Properties predicted by machine learning:

We ran ML-DFT-r2SCAN on Pt$_{3}$TiSc$_{3}$ (space group R$\bar{3}$) and found that its minimum plasma energy ħω_p is 1.77 eV.
When Si$_{5}$HfAu$_{6}$ (space group Cmmm) is calculated with ML-DFT-r2SCAN, the minimum plasma energy ħω_p is 4.46 eV.
When GaTi$_{3}$O (space group Cmcm) is calculated with ML-DFT-r2SCAN, the minimum plasma energy ħω_p is 1.94 eV.
When ZnNi$_{2}$La$_{6}$ (space group Immm) is calculated with ML-DFT-r2SCAN, the minimum plasma energy ħω_p is 1.83 eV.
When Ru$_{15}$Co$_{5}$Fe$_{4}$Hf$_{16}$ (space group P4/mmm) is calculated with ML-DFT-r2SCAN, the minimum plasma energy ħω_p is 2.40 eV.
When Sc$_{2}$Mg$_{5}$Gd (space group Immm) is calculated with ML-DFT-r2SCAN, the minimum plasma energy ħω_p is 2.53 eV.
We ran ML-DFT-r2SCAN on Au$_{4}$NiRu (space group P4/mmm) and found that its minimum plasma energy ħω_p is 4.21 eV.
We ran ML-DFT-r2SCAN on SiNi$_{6}$P$_{3}$Au (space group P$\bar{3}$m1) and found that its minimum plasma energy ħω_p is 2.72 eV.
We ran ML-DFT-r2SCAN on Al$_{3}$Cu$_{3}$Ag (space group P6$_{3}$/m) and found that its minimum plasma energy ħω_p is 5.35 eV.
We ran ML-DFT-r2SCAN on Sn$_{3}$AgIn$_{5}$ (space group P6$_{3}$/mcm) and found that its minimum plasma energy ħω_p is 5.48 eV.
We ran ML-DFT-r2SCAN on Mo$_{5}$Ta$_{6}$ (space group P3$_{1}$12) and found that its minimum plasma energy ħω_p is 4.75 eV.
When HfZn2Co6 (space group P6/mmm) is calculated with ML-DFT-r2SCAN, the minimum plasma energy ħω_p is 3.81 eV.